melt-quenched amorphous 37Ga₂O₃·63SiO₂; ML-r²SCAN+rVV10 (remark: a learned potential made the glass); dens. 3.5 g/cm^3
melt-quenched amorphous 75P₂O₅·25In₂O₃; ML-r²SCAN+rVV10 (remark: a learned potential made the glass); dens. 3.3 g/cm^3
melt-quenched amorphous 56SiO₂·34ZrO₂·10BaO; ML-r²SCAN+rVV10 (remark: a learned potential made the glass); dens. 3.6 g/cm^3
melt-quenched amorphous 68.1Y₂O₃·31.9SiO₂; ML-r²SCAN+rVV10 (remark: a learned potential made the glass); dens. 4.8 g/cm^3
melt-quenched amorphous 74ZrO₂·20TiO₂·6SrO; ML-r²SCAN+rVV10 (remark: a learned potential made the glass); dens. 5.1 g/cm^3
amorphous Si52Ga10Te18As20; ML-r²SCAN+rVV10 (remark: a learned potential made the glass); dens. 4.0 g/cm^3
amorphous Si83W10Zr7 oxide; ML-r²SCAN+rVV10 (remark: a learned potential made the glass); dens. 2.9 g/cm^3
melt-quenched amorphous 44.8SnO₂·33.9SiO₂·11.5In₂O₃·9.7Ga₂O₃; ML-r²SCAN+rVV10 (remark: a learned potential made the glass); dens. 5.2 g/cm^3
melt-quenched amorphous 35.7Nb₂O₅·30.4Al₂O₃·26.1SiO₂·7.8P₂O₅; ML-r²SCAN+rVV10 (remark: a learned potential made the glass); dens. 3.5 g/cm^3
melt-quenched amorphous In₈Sb₅₃Se₃₉; ML-r²SCAN+rVV10 (remark: a learned potential made the glass); dens. 5.7 g/cm^3
a-Fe₇₂Al₁₂Mo₇Si₉; ML-DFT (r2SCAN) (remark: a learned potential made the glass); dens. 7.0 g/cm^3
a-Fe₇₂B₁₇P₁₁; ML-DFT (r2SCAN) (remark: a learned potential made the glass); dens. 7.1 g/cm^3
melt-quenched amorphous 44.9Nb₂O₅·33.3TiO₂·21.7HfO₂; ML-r²SCAN+rVV10 (remark: a learned potential made the glass); dens. 4.9 g/cm^3
melt-quenched amorphous 62.1ZrO₂·28.3Ta₂O₅·9.7B₂O₃; ML-r²SCAN+rVV10 (remark: a learned potential made the glass); dens. 6.2 g/cm^3
amorphous Co36Fe21Ta24Ni19; ML-DFT (r2SCAN) (remark: a learned potential made the glass); dens. 11.5 g/cm^3
amorphous As61Al30Si9 oxide; ML-r²SCAN+rVV10 (remark: a learned potential made the glass); dens. 3.5 g/cm^3